Estimated by a model fitted to DFT

Formula	Symmetry	Case	Theory	Remark	Result
tetragonal SrTiO3	-	nearest-neighbour pair of N at a site normally held by O and a single Zr atom replacing Sr	ML-HSE06	-	binding energy (positive if they attract) (between neutral defects) 2.08 eV
wurtzite GaN	P63mc	O atom occupying a N site next to a Mn_i interstitial	surrogate HSE06	shallow levels aren't counted	distance of the +1/0 level below the conduction band 0.12 eV
zinc-blende GaAs	-	single Li interstitial and Ba on the Ga sublattice on neighbouring sites	ML-estimated HSE06	-	binding energy evaluated at the conduction band's bottom 0.53 eV
HfSiO4	I41/amd	one N atom in place of a host O atom and a single Nb atom replacing Si side by side	ML-HSE06	-	binding energy (positive if they attract) (N_O(+5) + Nb_Si(+1) → N_O–Nb_Si(+6)) -1.22 eV
CdTe	F-43m	0 state of Ge_i, zinc-blende	ML-HSE06	-	diffusion barrier 0.58 eV
HfZrO4	Pc	1NN complex of one Mn atom in an interstitial position with the Ga_Hf substitutional defect, an ordered alloy	estimated HSE06	-	pair binding energy for a Fermi level at mid-gap 1.21 eV
α-quartz SiO2	P3221	one P atom in place of a host O atom and S substituting for O side by side	surrogate HSE06	-	fixed-charge binding energy for P_O(0) + S_O(0) → P_O–S_O(0) 0.56 eV
β-Si3N4	-	Ag on Si's site next to La on Si's site	surrogate HSE06	shallow levels aren't counted	E_C − ε(0/-1) 4.76 eV
SiGe, ordered as zinc blende (the real alloy is random)	-	complex of Bi at a Ge site and P at a Si site	estimated HSE06	shallow levels aren't counted	thermodynamic +2/+1 level above the valence band 0.61 eV
zinc-blende ZnS	-	P on S's site next to Sr on Zn's site	ML-estimated HSE06	shallow levels aren't counted	thermodynamic charge transition level (0/-1) from the valence band 1.04 eV
α-Al2O3	-	single H interstitial and the I-on-O substitution on neighbouring sites	estimated HSE06	shallow levels aren't counted	ε(+4/+3) measured down from the conduction band edge 8 eV
diamond cubic Si	-	Pd substituting for Si as a nearest neighbour of a single Re atom replacing Si	surrogate HSE06	-	binding energy, neutral complex from neutral partners 1.54 eV
SnO	-	+2 state of Si_i, tetragonal	ML-estimated r2SCAN	-	migration barrier 1.05 eV
diamond	-	nearest-neighbor pair of a N atom at an interstitial site and Al substituting for C	estimated HSE06	-	binding energy (Fermi level at the valence band's top) 2.41 eV
4H-SiC	P63mc	Ba replacing a C atom next to N substituting for C	surrogate HSE06	-	binding energy of the pair in charge state +2 0.35 eV
hexagonal La2O3	-	nearest-neighbour pair of the Ga_La substitutional defect and a single Cu interstitial	ML-predicted HSE06	-	pair binding energy (Ga_La(-2) + Cu_i(+1) → Ga_La–Cu_i(-1)) 1.1 eV
wurtzite AlN	-	As on N's site next to Sn on Al's site	surrogate HSE06	-	binding energy (positive if they attract) (As_N(0) + Sn_Al(+1) → As_N–Sn_Al(+1)) 0.24 eV
rutile GeO2	-	Mo on Ge's site next to Si on Ge's site	surrogate HSE06	shallow levels aren't counted	position of the +1/0 level above the VBM 3.01 eV
polar orthorhombic HfO2	-	Ag at a site normally held by Hf paired with an extra H atom between lattice sites at nearest-neighbour distance	ML-predicted HSE06	shallow levels aren't counted	0/-1 level, VBM-referenced 1.44 eV
wurtzite ZnO	P63mc	interstitial Be next to interstitial H	ML-HSE06	-	neutral-state association energy -0.27 eV
rutile SnO2	-	Ti occupying one Sn site in the first coordination shell of substitutional Sb on the Sn site	estimated HSE06	-	binding energy at E_F = mid-gap 0.08 eV
ZrO2	-	vacancy-mediated S_O (V_O partner) carrying total charge +2, tetragonal	ML-predicted HSE06	-	hopping barrier for long-range diffusion 1.53 eV
germanium	-	C on interstitial sites, q = -2	ML-predicted r2SCAN	-	migration enthalpy 0.62 eV
β-Ga2O3	-	nearest-neighbor pair of Fe replacing a Ga atom and a C atom occupying an O site	surrogate HSE06	-	charge-conserving binding energy for C_O(+4) + Fe_Ga(+1) → C_O–Fe_Ga(+5) 0.16 eV